We used a machine-learned model to estimate what the named method would give for every value below; these are not calculations or measurements. Some random noise has been added.

According to surrogate r2SCAN, the segregation energy (dopant energy at the best interface site minus that inside the semiconductor) for the B_Si substitutional defect where V5Si3 meets SiGe(001) (remark: an idealized interface) equals -1.64 eV.
Note that the surrogate r2SCAN+rVV10 interfacial work of separation (both surfaces relaxed, impurity retained by the one that binds it more strongly) for rock salt-type KCl(110) covered first with 2.9e14 atoms/cm² of P and then with Pt(001) (remark: this method failed a lab check: a work of adhesion's change between two substrates) is 0.5 J/m2.
Evaluating the bulk-to-interface segregation energy for Se on a host lattice site sitting between the ZrW2 film and the Si(001) surface (remark: an idealized interface) with surrogate r2SCAN gives -2.0 eV.
The surrogate HSE06 pair binding energy (neutral charge states, negative if unbound) for an extra Al atom between lattice sites directly beside interstitial Nb in SiGe is 0.84 eV.
Estimated work of separation (relaxed separated slabs minus the joined interface, per unit area, with the impurity on its preferred side) for the Re(0001)/anti-anatase-type Mo2N(001) junction incorporating 6.7 N atoms per square nanometre (remark: not checked against measurements) (surrogate r2SCAN): about 2.6 J/m².
In the case of the nearest-neighbour pair of interstitial Au and Au at a site normally held by Si in silicon, the neutral complex binding energy from surrogate HSE06 is about 1.19 eV.
Question: For F substituting for S paired with a single Sn atom replacing Mo at nearest-neighbour distance in monolayer MoS2 (remark: all defects neutral), what is the pairwise binding energy in surrogate HSE06? Answer: about 2.1 eV.
In surrogate HSE06, the neutral-pair binding energy (positive when the pair is more stable than its separate neutral parts) associated with the first-neighbour pair formed by interstitial Na and As on the O sublattice in LaAlO3 (R-3c) is 3.8 eV.
For the attachment energy (one extra neutral interstitial joining a neutral cluster, positive if bound) of the vacancy-dopant cluster Sb3V in germanium with the Cr interstitial attached, surrogate HSE06 yields 1.94 eV.
What does surrogate HSE06 give for the binding energy (separated minus paired, all defects neutral) of a single Cr interstitial as a nearest neighbour of an interstitial W atom in Si2N2O? about 2.68 eV.
Going by surrogate HSE06, the interstitial trapping energy for an interstitial F atom trapped by a single Se2V defect in germanium (remark: all defects neutral) should be 1.7 eV.
For reference, the surrogate HSE06 vacancy-dopant cluster binding energy (amount by which the neutral cluster lies below all its isolated neutral parts) for a vacant site bordered by three Zn and one P in substitutional positions in silicon is about 7.07 eV.
The short answer is that the surrogate r2SCAN+rVV10 impurity-modified work of separation for an interface holding 13.4 atoms/nm² of Al between Ta(110) and ZrN(001) (rock salt structure) (remark: this method has passed no lab check, and failed one on pairs that react) is 2.2 J/m2.
For the dopant segregation energy (best interface site relative to the semiconductor interior, negative if the interface is preferred) of Bi on the Ge sublattice at the Ge(001) face beneath a layer of amorphous Al2Si2O7 (remark: an idealized interface; a learned potential made the glass), surrogate r2SCAN yields about -1.2 eV.
In the surrogate r2SCAN description of one Hf atom in an interstitial position where ZrGe2 meets Ge(111) (remark: an idealized interface), the best-site segregation energy is -2.6 eV.
The predicted bulk-to-interface segregation energy for the Fe_i defect at the Pt2Ge/Si(111) interface (remark: an idealized interface), using surrogate r2SCAN, is about -2.1 eV.
Based on surrogate r2SCAN, the relaxed separation work for the Cu(111)/Zr-ended aluminium diboride-type ZrB2(0001) interface after the addition of S at a coverage of 0.08 ML (remark: not checked against measurements) is estimated at 2.8 J/m2.
For the O vacancy and a single Sr atom replacing La side by side in La2O3 (P-3m1), surrogate HSE06 gives the neutral complex binding energy as 4.22 eV.
